| compound | theory | remark | valence band step from SrHfO₃ to Ca₀.₅Pb₀.₅Zr₀.₂₅Ti₀.₇₅O₃ [eV] |
|---|---|---|---|
| Ca₀.₅Pb₀.₅Zr₀.₂₅Ti₀.₇₅O₃/SrHfO₃, strained to LaAl₀.₂₅In₀.₇₅O₃ (001) | an ML model of a dielectric-dependent hybrid+SOC | this method failed a lab check | 1.62 |